Machine-learning estimates, not calculations

{"formula": "hexagonal ZrB2(10-11) grown on hexagonal Hf(0001)", "xc": "ML-estimated r2SCAN+rVV10", "work of separation (WoS) [J/m^2]": 4.3}
{"formula": "bcc K(110) grown on orthorhombic Y3TaO7(100)", "xc": "ML-estimated r2SCAN+rVV10", "remark": "this method failed a lab check: work of separation", "work of separation (WoS) [J/m^2]": 1}
{"formula": "Fm-3m Pt(111) on C2/m NbTe2(20-1)", "xc": "ML-estimated r2SCAN+rVV10", "work of separation (WoS) [J/m^2]": 1.7}
{"formula": "γ′-Cu3Al(001) grown on orthorhombic Y3Ge4(001)", "xc": "ML-estimated r2SCAN+rVV10", "work of separation (WoS) [J/m^2]": 2.2}
{"formula": "B2 VTc(110) grown on rhombohedral Ba2BiSbO6(11-20)", "xc": "ML-estimated r2SCAN+rVV10", "remark": "this method failed a lab check: work of separation", "work of separation (WoS) [J/m^2]": 3}
{"formula": "orthorhombic ScSi(001) grown on trigonal Sb2Te(0001)", "xc": "ML-estimated r2SCAN+rVV10", "work of separation (WoS) [J/m^2]": 0.9}
{"formula": "rhombohedral RbLuS2(10-14) grown on rhombohedral LaCuO2(01-12)", "xc": "ML-estimated r2SCAN+rVV10", "work of separation (WoS) [J/m^2]": 0.8}
{"formula": "tetragonal WSi2(001) grown on hexagonal Nd(0001)", "xc": "ML-estimated r2SCAN+rVV10", "work of separation (WoS) [J/m^2]": 3.4}
{"formula": "Fm-3m Al(110) on Pnma BaBr2(001)", "xc": "ML-estimated r2SCAN+rVV10", "remark": "this method failed a lab check: work of separation", "work of separation (WoS) [J/m^2]": 0.3}
{"formula": "C15 ZrW2(100) grown on cubic TaIr3(100)", "xc": "ML-estimated r2SCAN+rVV10", "work of separation (WoS) [J/m^2]": 6.3}
{"formula": "tetragonal Ti5Te4(100) grown on cubic BaSnO3(110)", "xc": "ML-estimated r2SCAN+rVV10", "remark": "this method failed a lab check: work of separation", "work of separation (WoS) [J/m^2]": 0.9}
{"formula": "tetragonal WB(001) grown on hexagonal C(0001)", "xc": "ML-estimated r2SCAN+rVV10", "work of separation (WoS) [J/m^2]": 0.5}